# Learned estimates of DFT results for materials that may not exist

ML-r²SCAN run on AgBi2PdY in I-4m2 finished: R at λ = 450 nm = 51 %